Estimates, from a fitted model

Columns: ML-estimated band gap E_g [electronvolts]; ML-estimated melting point T_m [K]; ML-estimated bulk modulus [GPa]; ML-estimated indentation hardness [HV]; ML-estimated thermal conductivity [W m⁻¹ K⁻¹]
Cu1.67Fe0.25O0.9N0.18 = 1.76 1239 110 300 1.7
Cs3Sb1.4Bi0.6Cl9 = 2.81 888 14 70 0.32
Li5InS4 = 3.60 1345 39 210 3.7
Ca2CuWO6 = 2.31 1951 140 796 2.5
La1.33Ti0.67N0.66O2.28 = 2.34 2100 140 800 2.3
MgAlLaO4 = 5.86 2058 150 1000 4.3
GaAs0.58P0.42 = 1.93 1446 80 763 18
As2K2Se6Sn (P-3, No. 147) = 1.44 753 21 69 0.80